Surrogate-model predictions

MgO (space group Fm-3m), Al on Mg's site next to interstitial N by ML-estimated HSE06 -> binding energy E_b (positive = bound) for neutral defects 4.23 eV
zincblende indium phosphide, rhenium hopping between interstitial positions, charge state +3 by ML-predicted r2SCAN -> migration barrier 1.45 eV
corundum (aluminum oxide), hydrogen at an interstitial site paired with cobalt at an interstitial site (H_i–Co_i) by ML-HSE06 (remark: shallow levels aren't counted) -> ε(0/-) − E_v 7.36 eV
zincblende zinc selenide, ruthenium hopping between interstitial positions, charge state +1 by ML-r2SCAN -> migration barrier 0.68 eV
monoclinic hafnia (space group P2_1/c), copper at an interstitial site paired with a hafnium-site vacancy (Cu_i–V_Hf) by surrogate HSE06 -> binding energy E_b (positive = bound) for V_Hf^× + Cu_i^•• → (V_Hf-Cu_i)^•• 1.86 eV
quartz (silica) (space group P3_221), chromium at an interstitial site paired with substitutional magnesium on the silicon site (Cr_i–Mg_Si) by surrogate HSE06 (remark: shallow levels aren't counted) -> ε(0/-) − E_v 3.75 eV
cubic indium(III) oxide, substitutional titanium on the indium site paired with substitutional molybdenum on the indium site (Ti_In–Mo_In) by estimated HSE06 (remark: shallow levels aren't counted) -> ε(3+/2+) − E_v 2.07 eV
CuAu-I ordered InGaAs2 (space group P-4m2), vacancy of Ga next to interstitial Cl, an ordered alloy by ML-predicted HSE06 (remark: shallow levels aren't counted) -> ε(0/-) − E_v 0.19 eV
ZrO2 (space group P42/nmc), Ta migration by the interstitial mechanism, tetragonal, charge +1 by ML-estimated r2SCAN -> migration barrier 1.94 eV
TiO2 (space group I41/amd), Cr migration by the interstitial mechanism, anatase, charge +2 by estimated r2SCAN -> migration barrier 0.95 eV
2H-aluminum nitride, substitutional tin on the aluminum site paired with substitutional scandium on the aluminum site (Sn_Al–Sc_Al) by estimated HSE06 (remark: shallow levels aren't counted) -> ε(+/-) − E_v 4.36 eV
zincblende cadmium telluride, titanium hopping between interstitial positions, charge state 0 by estimated HSE06 -> migration barrier 0.94 eV
alpha-quartz GeO2 (space group P3121), C on O's site next to Se on O's site by ML-predicted HSE06 (remark: shallow levels aren't counted) -> ε(0/2-) − E_v 4.51 eV
ZnS (space group F-43m), Hf migration by the vacancy mechanism, zinc-blende, on Zn's site, paired with a vacancy of Zn, charge 0 by ML-estimated r2SCAN -> migration barrier 1.68 eV
2H-molybdenum disulphide (space group P6_3/mmc), substitutional titanium on the molybdenum site paired with substitutional tantalum on the molybdenum site (Ti_Mo–Ta_Mo) by ML-HSE06 (remark: shallow levels aren't counted) -> ε(2-/3-) − E_v 1.14 eV
4H-silicon carbide, fluorine at an interstitial site paired with substitutional aluminum on the silicon site (F_i–Al_Si) by ML-estimated HSE06 -> binding energy E_b (positive = bound) for Fermi level at the conduction band minimum -0.27 eV
zincblende Si0.5Ge0.5, nitrogen at an interstitial site paired with substitutional palladium on the silicon site (N_i–Pd_Si), ordered alloy by surrogate HSE06 -> binding energy E_b (positive = bound) for Pd_Si^× + N_i^• → (Pd_Si-N_i)^• 0.65 eV
wurtzite gallium nitride, substitutional tin on the gallium site paired with substitutional phosphorus on the nitrogen site (Sn_Ga–P_N) by estimated HSE06 -> binding energy E_b (positive = bound) for P_N^× + Sn_Ga^• → (P_N-Sn_Ga)^• -0.06 eV
cubic Y2O3 (space group Ia-3), Mg on Y's site next to P on Y's site by ML-predicted HSE06 (remark: shallow levels aren't counted) -> ε(2+/+) − E_v 0.74 eV
LiTaO3 (space group R3c), Br migration by the interstitial mechanism, rhombohedral, charge -1 by ML-predicted r2SCAN -> migration barrier 1.03 eV
fluorite cerium dioxide, substitutional nitrogen on the oxygen site paired with substitutional carbon on the cerium site (N_O–C_Ce) by surrogate HSE06 (remark: shallow levels aren't counted) -> ε(4+/3+) − E_v 1.42 eV
cubic diamond (carbon), manganese at an interstitial site paired with manganese at an interstitial site (Mn_i–Mn_i) by ML-predicted HSE06 (remark: shallow levels aren't counted) -> E_c − ε(+/0) 1.6 eV
3C-gallium phosphide, phosphorus-site vacancy paired with substitutional titanium on the gallium site (V_P–Ti_Ga) by estimated HSE06 -> binding energy E_b (positive = bound) for neutral defects 1.26 eV
diamond cubic silicon (space group Fd-3m), manganese at an interstitial site paired with copper at an interstitial site (Mn_i–Cu_i) by ML-estimated HSE06 (remark: shallow levels aren't counted) -> E_c − ε(+/0) 0.44 eV
zincblende gallium antimonide, substitutional germanium on the gallium site paired with substitutional chlorine on the antimony site (Ge_Ga–Cl_Sb) by ML-estimated HSE06 (remark: shallow levels aren't counted) -> ε(+/-) − E_v 0.65 eV
ordered Hf0.5Zr0.5O2 (space group Pc), chromium at an interstitial site paired with substitutional arsenic on the hafnium site (Cr_i–As_Hf), ordered alloy by surrogate HSE06 -> binding energy E_b (positive = bound) for As_Hf′′′ + Cr_i′ → (As_Hf-Cr_i)′′′′ 0.86 eV
2H-WS2 (space group P63/mmc), Sn on W's site next to interstitial N by ML-HSE06 (remark: shallow levels aren't counted) -> ε(0/-) − E_v 0.24 eV
beta-silicon nitride, substitutional titanium on the silicon site paired with substitutional beryllium on the silicon site (Ti_Si–Be_Si) by ML-predicted HSE06 -> binding energy E_b (positive = bound) for neutral defects 0.4 eV
wurtzite ZnO (space group P63mc), Be on Zn's site next to interstitial H by estimated HSE06 -> binding energy E_b (positive = bound) for Be_Zn^× + H_i^• → (Be_Zn-H_i)^• 0.42 eV
rhombohedral LAO (space group R-3c), substitutional zinc on the aluminum site paired with substitutional tin on the aluminum site (Zn_Al–Sn_Al) by surrogate HSE06 -> binding energy E_b (positive = bound) for neutral defects 4.53 eV
tetragonal tin monoxide, substitutional nitrogen on the oxygen site paired with substitutional germanium on the tin site (N_O–Ge_Sn) by ML-HSE06 -> binding energy E_b (positive = bound) for neutral defects 0.21 eV
HfSiO4 (space group I41/amd), Ni on Si's site next to P on Si's site by estimated HSE06 (remark: shallow levels aren't counted) -> ε(4-/6-) − E_v 7.11 eV